Estimated by a model fitted to DFT

crystal & symmetry & system & functional & remark & result \\
\hline
sapphire (Al$_2$O$_3$) & - & Hf-Fe pair ($\mathrm{Hf_{Al}}$–$\mathrm{Fe_{i}}$) & ML-predicted HSE06 & - & binding energy (p-type limit, E$_F$ = E$_v$, energy released on pairing) -1.27 eV \\
monoclinic ZrO$_2$ & - & Si-W pair ($\mathrm{Si_{Zr}}$–$\mathrm{W_{Zr}}$) & ML-predicted HSE06 & - & binding energy (neutral defects, energy released on pairing) 0.13 eV \\
monoclinic HfO2 & P21/c & Nb on Hf's site next to Zr on Hf's site & ML-predicted HSE06 & - & binding energy (($\mathrm{Nb_{Hf}}$–$\mathrm{Zr_{Hf}}$)$^{-1}$ from $\mathrm{Nb_{Hf}}^{-1}$ + $\mathrm{Zr_{Hf}}^{0}$, energy released on pairing) 0.02 eV \\
4H-SiC & P63mc & N on C's site next to interstitial Cu & ML-estimated HSE06 & - & binding energy (($\mathrm{N_{C}}$–$\mathrm{Cu_{i}}$)$^{0}$ from $\mathrm{N_{C}}^{+1}$ + $\mathrm{Cu_{i}}^{-1}$, energy released on pairing) 1.1 eV \\
wurtzite GaN & P63mc & Mg on Ga's site next to Sr on Ga's site & ML-predicted HSE06 & - & binding energy (p-type limit, E$_F$ = E$_v$, energy released on pairing) 0.71 eV \\
CuAu-I ordered In$_{0.5}$Ga$_{0.5}$As & #115 & Be-N pair ($\mathrm{Be_{In}}$–$\mathrm{N_{i}}$), an ordered alloy & ML-HSE06 & - & binding energy (($\mathrm{Be_{In}}$–$\mathrm{N_{i}}$)$^{0}$ from $\mathrm{Be_{In}}^{-1}$ + $\mathrm{N_{i}}^{+1}$, energy released on pairing) 1 eV \\
hexagonal La$_2$O$_3$ & - & vacancy-C pair ($\mathrm{V_{O}}$–$\mathrm{C_{i}}$) & surrogate HSE06 & - & binding energy (($\mathrm{V_{O}}$–$\mathrm{C_{i}}$)$^{+2}$ from $\mathrm{V_{O}}^{+2}$ + $\mathrm{C_{i}}^{0}$, energy released on pairing) 1.09 eV \\
MgO & - & Al-P pair ($\mathrm{Al_{Mg}}$–$\mathrm{P_{O}}$) & surrogate HSE06 & - & binding energy (($\mathrm{Al_{Mg}}$–$\mathrm{P_{O}}$)$^{+1}$ from $\mathrm{Al_{Mg}}^{+1}$ + $\mathrm{P_{O}}^{0}$, energy released on pairing) 0.41 eV \\
diamond (C) & - & complex formed by a substitutional Sb atom and the vanadium interstitial & surrogate HSE06 & - & binding energy (($\mathrm{Sb_{C}}$–$\mathrm{vanadium_{i}}$)$^{+3}$ from $\mathrm{Sb_{C}}^{+1}$ + $\mathrm{vanadium_{i}}^{+2}$, energy released on pairing) -1.37 eV \\
β-Ga$_2$O$_3$ & #12 & Ge hopping between interstitial positions, q = 0 & ML-estimated r2SCAN & - & migration barrier 0.47 eV \\
2H-WS$_2$ & #194 & Re-vacancy pair ($\mathrm{Re_{W}}$–$\mathrm{V_{W}}$) & ML-predicted HSE06 & shallow levels aren't counted & (-3/-2) thermodynamic transition level below the conduction band edge 0.01 eV \\
Si & - & Sr-Na pair ($\mathrm{Sr_{Si}}$–$\mathrm{Na_{i}}$) & ML-predicted HSE06 & - & binding energy (($\mathrm{Sr_{Si}}$–$\mathrm{Na_{i}}$)$^{+2}$ from $\mathrm{Sr_{Si}}^{+1}$ + $\mathrm{Na_{i}}^{+1}$, energy released on pairing) 0.2 eV \\